crystal	functional	remark	energy per unit area required to separate the layers [J m-2]
BL Ta₂Te₆Pd	ML-r2SCAN+rVV10	this method failed a lab check	0.350
bilayer MnLa2Se4	ML-r2SCAN+rVV10	this method failed a lab check	0.327
BL SnInO₂H₃	ML-r2SCAN+rVV10	this method failed a lab check	0.454
BL ScSe₂	ML-r2SCAN+rVV10	this method failed a lab check	0.339
bilayer CoNiS4	ML-r2SCAN+rVV10	this method failed a lab check	0.791
BL AuS₂Br₂	ML-r2SCAN+rVV10	this method failed a lab check	0.247
BL ReTeS	ML-r2SCAN+rVV10	this method failed a lab check	0.334
BL TaCoTe₃	ML-r2SCAN+rVV10	this method failed a lab check	0.339